| crystal | space group | theory | hole mass (along c) [m_e] |
|---|---|---|---|
| rubidium niobium bromide RbNbBr₆ | P3̄1m | ML-r2SCAN+rVV10 | 1.30 |
| lithium palladium fluoride LiPd₂F₅ | Imma | ML-DFT (r2SCAN) | 2.98 |
| YbMoO4F | P-1 | ML-DFT (r2SCAN) | 6.0 |
| ordered TiZn₀.₈Cd₁.₂PbO₆ | P2₁/m | ML-DFT (r2SCAN) | 4.6 |
| LaAsSe₃ | Cmc2₁ | ML-r2SCAN+rVV10 | 0.59 |
| TlAgTeBr₆ | P312 | ML-r2SCAN+rVV10 | 1.21 |
| BaCe₂MgSc₄P₈ | C2/m | ML-DFT (r2SCAN) | 0.87 |
| Rb6Y3Nb2TlV4O24 | Pnma | ML-DFT (r2SCAN) | 13.0 |
| potassium thallium scandium fluoride K₂TlScF₆ | R3̄ | ML-DFT (r2SCAN) | 2.32 |
| BaTaSbO₆ | P3̄1c | ML-DFT (r2SCAN) | 3.6 |
| RbCdRhCl6 | P312 | ML-r2SCAN+rVV10 | 14.9 |
| scheelite-type sodium lanthanum tungstate | I4̄ | ML-DFT (r2SCAN) | 10.4 |